## (Al2O3)0.41(Ga2O3)0.23(WO3)0.361 glass
ML-r²SCAN+rVV10 results
remark: a learned potential made the glass
formation energy per atom: -2.58 eV atom⁻¹

## amorphous Se78Ca22 oxynitride with 25% N
ML-r²SCAN+rVV10 results
remark: a learned potential made the glass
formation energy per atom: -1.25 eV atom⁻¹

## Al0.5Si0.45Zr0.05O1.11N0.43 glass
ML-r²SCAN+rVV10 results
remark: a learned potential made the glass
formation energy per atom: -2.52 eV atom⁻¹

## Si10Se52S38 glass (at.%)
ML-r²SCAN+rVV10 results
remark: a learned potential made the glass
formation energy per atom: -0.08 eV atom⁻¹

## Fe43W8B49 glass (at.%)
ML-r²SCAN results
remark: a learned potential made the glass
formation energy per atom: 0.01 eV atom⁻¹

## amorphous Mo58Y23Si19 oxide
ML-r²SCAN+rVV10 results
remark: a learned potential made the glass
formation energy per atom: -2.75 eV atom⁻¹

## W30As8S62 glass (at.%)
ML-r²SCAN+rVV10 results
remark: a learned potential made the glass
formation energy per atom: -0.55 eV atom⁻¹

## amorphous Ge15Te78S7
ML-r²SCAN+rVV10 results
remark: a learned potential made the glass
formation energy per atom: 0.06 eV atom⁻¹

## amorphous In73Sb20Sn7 oxide
ML-r²SCAN+rVV10 results
remark: a learned potential made the glass
formation energy per atom: -1.75 eV atom⁻¹

## (In2O3)0.441(P2O5)0.254(ZrO2)0.305 glass
ML-r²SCAN+rVV10 results
remark: a learned potential made the glass
formation energy per atom: -2.43 eV atom⁻¹

## In14Ge48Te17Se21 glass (at.%)
ML-r²SCAN+rVV10 results
remark: a learned potential made the glass
formation energy per atom: -0.07 eV atom⁻¹

## (GeO2)0.674(SiO2)0.274(Al2O3)0.053 glass
ML-r²SCAN+rVV10 results
remark: a learned potential made the glass
formation energy per atom: -2.16 eV atom⁻¹

## amorphous Si27Sb4Te51Se18
ML-r²SCAN+rVV10 results
remark: a learned potential made the glass
formation energy per atom: -0.08 eV atom⁻¹

## (HfO2)0.795(Nb2O5)0.205 glass
ML-r²SCAN+rVV10 results
remark: a learned potential made the glass
formation energy per atom: -3.41 eV atom⁻¹

## (Al2O3)0.481(ZrO2)0.267(TiO2)0.252 glass
ML-r²SCAN+rVV10 results
remark: a learned potential made the glass
formation energy per atom: -3.32 eV atom⁻¹

## amorphous Zn80Ti15Si5 oxide
ML-r²SCAN+rVV10 results
remark: a learned potential made the glass
formation energy per atom: -1.99 eV atom⁻¹

## Si0.91Y0.09O0.21N1.17 glass
ML-r²SCAN+rVV10 results
remark: a learned potential made the glass
formation energy per atom: -1.40 eV atom⁻¹

## glassy Y81Ti8Hf7Ta4 (at.%)
ML-r²SCAN results
remark: a learned potential made the glass
formation energy per atom: 0.19 eV atom⁻¹

## In3C90H7 glass (at.%, mass density 2.531 g cm⁻³)
ML-r²SCAN+rVV10 results
remark: a learned potential made the glass
formation energy per atom: 0.55 eV atom⁻¹

## glassy Fe54Zr20Nb15Ta11 (at.%)
ML-r²SCAN results
remark: a learned potential made the glass
formation energy per atom: 0.13 eV atom⁻¹

## Zr24Si30C46 glass (at.%, mass density 2.965 g cm⁻³)
ML-r²SCAN+rVV10 results
remark: a learned potential made the glass
formation energy per atom: -0.05 eV atom⁻¹

## amorphous Ge51Ti37Si12 oxide
ML-r²SCAN+rVV10 results
remark: a learned potential made the glass
formation energy per atom: -2.42 eV atom⁻¹

## amorphous As24Sn11Te44S21
ML-r²SCAN+rVV10 results
remark: a learned potential made the glass
formation energy per atom: -0.02 eV atom⁻¹

## amorphous Ge16Te47Se37
ML-r²SCAN+rVV10 results
remark: a learned potential made the glass
formation energy per atom: -0.02 eV atom⁻¹